compound; space group; case; theory; remark; result
bilayer CuBiP2Se6 (space group 148); -; -; ML-r²SCAN+rVV10; this method failed a lab check; work of separation 0.271 J m⁻²
CsV3O7; #12; (101) surface; ML-r2SCAN meta-GGA; -; surface energy 0.40 J m⁻²
MgZnSe2; Pmn21; Ti on Zn's site; ML-HSE06 hybrid DFT; further charges may be stable; transition level ε(+1/0) measured from the VBM 1.69 eV
Y4Cd3Te2Se7; #158; -; ML-r²SCAN+rVV10; -; bulk modulus 44.8 GPa
ZrNI; Pmmn; -; ML-r²SCAN and r²SCAN+rVV10; -; total (electronic + ionic) dielectric constant 15.6
TbCu6Sn; #225; (111) surface; ML-RPBE; -; energy of oxygen adsorption with the revised Perdew–Burke–Ernzerhof (RPBE) functional -0.71 eV
K3Y6Cu5Bi6S22; Cmcm; S and Y on each other's sites, charge: 0; ML-r²SCAN+rVV10; -; swap energy ΔE_swap for two nearby atoms 4.24 eV
Ba3CaPt2O9; #164; (10-12) surface; ML-r2SCAN meta-GGA; -; surface energy 1.04 J m⁻²